Estimated by a model fitted to DFT

Within ML-estimated HSE06 hybrid DFT, Mo on Ce's site next to interstitial Na in ceria (CeO2) [Fm-3m] (remark: shallow levels aren't counted) is found to have a (+/0) level's depth below the conduction band minimum of 0.41 eV.
Nb on Ga's site next to a vacancy of Ga in zinc-blende GaAs [F-43m] was studied in ML-HSE06 hybrid DFT (remark: shallow levels aren't counted), where its (0/-) level's depth below the conduction band minimum equals 1.1 eV.
Mo on Hf's site next to Zr on Hf's site in monoclinic HfO2 [P21/c] was studied in estimated HSE06 hybrid DFT (remark: shallow levels aren't counted), where its (-/3-) level's depth below the conduction band minimum equals 0.15 eV.
Within surrogate HSE06 hybrid DFT, N on Si's site next to Ru on Ge's site in zinc-blende SiGe [F-43m] (an ordered alloy) (remark: shallow levels aren't counted) is found to have a (+/-) level's depth below the conduction band minimum of 0.25 eV.
A Sc–B defect pair (ScC–BC) in 4H-SiC [P6_3mc, #186] was studied in estimated HSE06 hybrid DFT (remark: shallow levels aren't counted), where its (+/0) level's depth below the conduction band minimum equals 2.19 eV.
A Zr–W defect pair (ZrGa–WIn) in monoclinic InGaZnO4 [P2/m, #10] (an ordered alloy) was studied in estimated HSE06 hybrid DFT (remark: shallow levels aren't counted), where its (4+/3+) level's depth below the conduction band minimum equals 1.16 eV.
Within ML-estimated HSE06 hybrid DFT, a Na–Zn defect pair (Na_i–Zn_Si) in diamond cubic Si [Fd-3m, #227] (remark: shallow levels aren't counted) is found to have a (0/-) level's depth below the conduction band minimum of 0.88 eV.
Within ML-HSE06 hybrid DFT, a Sn–Mn defect pair (SnAl–MnAl) in sapphire (Al2O3) (remark: shallow levels aren't counted) is found to have a (2-/3-) level's depth below the conduction band minimum of 0.39 eV.
Within ML-estimated HSE06 hybrid DFT, a Ti–P defect pair (TiGe–PO) in rutile GeO2 (remark: shallow levels aren't counted) is found to have a (+/0) level's depth below the conduction band minimum of 2.12 eV.
Within estimated HSE06 hybrid DFT, a Be–Sc defect pair (Be_i–Sc_Hf) in monoclinic HfZrO4 [Pc, #7] (an ordered alloy) (remark: shallow levels aren't counted) is found to have a (+/-) level's depth below the conduction band minimum of 0.94 eV.
Interstitial Cu next to interstitial H in h-BN [P63/mmc] was studied in estimated HSE06 hybrid DFT (remark: shallow levels aren't counted), where its (2+/+) level's depth below the conduction band minimum equals 4.49 eV.
Within ML-HSE06 hybrid DFT, an O–Ca defect pair (O_i–Ca_Zr) in baddeleyite (ZrO2) (remark: shallow levels aren't counted) is found to have a (0/2-) level's depth below the conduction band minimum of 3.51 eV.
A P–Cl defect pair (PO–ClO) in bixbyite In2O3 was studied in ML-HSE06 hybrid DFT (remark: shallow levels aren't counted), where its (2+/0) level's depth below the conduction band minimum equals 0.8 eV.
Within surrogate HSE06 hybrid DFT, O on Ge's site next to Sn on Ge's site in diamond-cubic Ge [Fd-3m] (remark: shallow levels aren't counted) is found to have a (2+/+) level's depth below the conduction band minimum of 0.61 eV.
A Mg–Cu defect pair (MgSi–CuSi) in α-quartz SiO2 was studied in ML-HSE06 hybrid DFT (remark: shallow levels aren't counted), where its (2-/4-) level's depth below the conduction band minimum equals 3.03 eV.
A Zn–Mo defect pair (ZnGa–MoGa) in beta-Ga2O3 was studied in ML-HSE06 hybrid DFT (remark: shallow levels aren't counted), where its (0/-) level's depth below the conduction band minimum equals 0.58 eV.
Within ML-HSE06 hybrid DFT, a N–Ag defect pair (N_i–Ag_Sc) in cubic Sc2O3 (remark: shallow levels aren't counted) is found to have a (2-/3-) level's depth below the conduction band minimum of 2.28 eV.
Within ML-estimated HSE06 hybrid DFT, a N–Cu defect pair (NSe–CuW) in 2H-WSe2 (remark: shallow levels aren't counted) is found to have a (0/-) level's depth below the conduction band minimum of 0.95 eV.
Within ML-predicted HSE06 hybrid DFT, a K–S defect pair (K_i–S_C) in diamond (C) (remark: shallow levels aren't counted) is found to have a (0/-) level's depth below the conduction band minimum of 0.44 eV.
A Mg–I defect pair (MgSi–IN) in beta-Si3N4 was studied in estimated HSE06 hybrid DFT (remark: shallow levels aren't counted), where its (2+/+) level's depth below the conduction band minimum equals 5.23 eV.
An O–Cl defect pair (O_i–Cl_O) in hexagonal La2O3 was studied in ML-HSE06 hybrid DFT (remark: shallow levels aren't counted), where its (+/-) level's depth below the conduction band minimum equals 3.36 eV.
Within surrogate HSE06 hybrid DFT, Li on Zn's site next to Si on O's site in wurtzite ZnO [P63mc] (remark: shallow levels aren't counted) is found to have a (5+/4+) level's depth below the conduction band minimum of 1.92 eV.
Within ML-HSE06 hybrid DFT, Cl on Te's site next to interstitial vanadium (V, which isn't a vacancy) in zinc-blende CdTe [F-43m] (remark: shallow levels aren't counted) is found to have a (2+/+) level's depth below the conduction band minimum of 0.46 eV.
Within surrogate HSE06 hybrid DFT, a Cr–C defect pair (Cr_i–C_O) in rhombohedral LaAlO3 (remark: shallow levels aren't counted) is found to have a (0/-) level's depth below the conduction band minimum of 1.69 eV.